Machine-learning estimates, not calculations

[ML-r2SCAN+rVV10] CaTe (100) (Fm-3m) covered by Y6WO12 (11-20) (R-3): separation work = 0.88 J m-2